Estimated by a model fitted to DFT

polar orthorhombic HfO₂ (space group Pca2₁, no. 29), As_Hf-V_O complex by ML-hybrid DFT (HSE06) -> E_bind for As_Hf⁻³ + V_O⁰ -> (As_Hf–V_O)⁻³ (positive if bound) 1.77 eV
ordered zinc-blende SiGe (space group F-43m, no. 216), Alᵢ diffusion, net charge 0 by ML-DFT (r2SCAN) -> migration barrier 1.4 eV
rhombohedral AlLaO₃ (space group R-3c, no. 167), P_Al-P_Al complex by estimated hybrid DFT (HSE06) (remark: shallow levels aren't counted) -> transition level (0/-2) below E_c 0.02 eV
rutile SnO2 (space group P42/mnm), C on O's site next to Zn on Sn's site by ML-predicted hybrid DFT (HSE06) (remark: shallow levels aren't counted) -> transition level (+4/+2) above E_v 1.4 eV
hexagonal BN (space group P6₃/mmc, no. 194), Cdᵢ diffusion, doubly positive by surrogate hybrid DFT (HSE06) -> migration barrier 0.33 eV
4H-SiC (space group P63mc, No. 186), antisite silicon on the carbon sublattice paired with a manganese dopant on a carbon site by ML-hybrid DFT (HSE06) (remark: shallow levels aren't counted) -> donor level (+1/0) below E_c 1.47 eV
anatase TiO2 (space group I41/amd), I on O's site next to Te on O's site by ML-hybrid DFT (HSE06) (remark: shallow levels aren't counted) -> transition level (+7/+5) above E_v 1.27 eV
monoclinic ZrO₂, As_O-Ti_Zr complex by ML-predicted hybrid DFT (HSE06) -> E_bind for neutral pair from neutral constituents (positive if bound) 0.75 eV
ZnO, V_O-mediated Br_O diffusion, triply positive by ML-predicted hybrid DFT (HSE06) -> migration barrier 1.67 eV
MgO, V_Mg-mediated Ge_Mg diffusion, net charge 0 by estimated hybrid DFT (HSE06) -> migration barrier 2.59 eV
alpha-Al2O3 (space group R-3c), Be on Al's site next to interstitial vanadium (V, which isn't a vacancy) by ML-predicted hybrid DFT (HSE06) -> E_bind for Be_Al⁻¹ + vanadiumᵢ⁰ -> (Be_Al–vanadiumᵢ)⁻¹ (positive if bound) 0.6 eV
GaN, V_N-Gaᵢ complex by ML-estimated hybrid DFT (HSE06) (remark: shallow levels aren't counted) -> triple donor level (+3/+2) above E_v 1.19 eV
zinc-blende GaAs (space group F-43m), Sr on Ga's site next to interstitial Cu by estimated hybrid DFT (HSE06) -> E_bind for Fermi level at the conduction band minimum (positive if bound) 0.58 eV
InP, Ag_In-Ta_In complex by ML-estimated hybrid DFT (HSE06) (remark: shallow levels aren't counted) -> donor level (+1/0) above E_v 0.11 eV
TaC (space group Fm-3m), Cr migration by the vacancy mechanism, rock-salt, on C's site, paired with a vacancy of C by ML-estimated DFT (r2SCAN) -> migration barrier 4.16 eV
alpha-quartz SiO₂ (space group P3₂21, no. 154), Zn substituting for Si next to a vanadium interstitial defect by estimated hybrid DFT (HSE06) -> E_bind for Zn_Si⁰ + vanadiumᵢ⁺² -> (Zn_Si–vanadiumᵢ)⁺² (positive if bound) 2.59 eV
alpha-quartz GeO2 (space group P3121), Zn on Ge's site next to a vacancy of O by surrogate hybrid DFT (HSE06) -> E_bind for Zn_Ge⁻¹ + V_O⁺² -> (Zn_Ge–V_O)⁺¹ (positive if bound) 2.89 eV
rhombohedral TaLiO₃ (space group R3c, no. 161), Sᵢ diffusion, doubly positive by ML-predicted hybrid DFT (HSE06) -> migration barrier 1.19 eV
ZnGaInO₄ (space group P2/m, no. 10), As_Ga-Li_Zn complex, an ordered alloy by ML-predicted hybrid DFT (HSE06) -> E_bind for As_Ga⁺² + Li_Zn⁻¹ -> (As_Ga–Li_Zn)⁺¹ (positive if bound) 0.85 eV
β-Si₃N₄ (space group P6₃/m, no. 176), Al_Si-Naᵢ complex by ML-estimated hybrid DFT (HSE06) -> E_bind for Al_Si⁰ + Naᵢ⁺¹ -> (Al_Si–Naᵢ)⁺¹ (positive if bound) 0.17 eV
α-SnO, Si_Sn-Crᵢ complex by ML-hybrid DFT (HSE06) -> E_bind for Si_Sn⁰ + Crᵢ⁺² -> (Si_Sn–Crᵢ)⁺² (positive if bound) 0.54 eV
CdTe, Na_Cd-W_Cd complex by ML-predicted hybrid DFT (HSE06) (remark: shallow levels aren't counted) -> acceptor level (0/-1) above E_v 1.28 eV
bixbyite In₂O₃ (space group Ia-3, no. 206), Mg_In-Crᵢ complex by ML-estimated hybrid DFT (HSE06) -> E_bind for Mg_In⁻¹ + Crᵢ⁺³ -> (Mg_In–Crᵢ)⁺² (positive if bound) 1.88 eV
hexagonal La2O3 (space group P-3m1), vacancy of La next to interstitial Mn by ML-estimated hybrid DFT (HSE06) -> E_bind for V_La⁻¹ + Mnᵢ⁺⁴ -> (V_La–Mnᵢ)⁺³ (positive if bound) 3.33 eV